Predictions of a model fitted to DFT for possibly hypothetical materials (not first-principles results):

We ran ML-r2SCAN+rVV10 on the As1 K3 Te3 (011) surface in P2_1/c and found that its surface energy per unit area is 0.26 J/m2.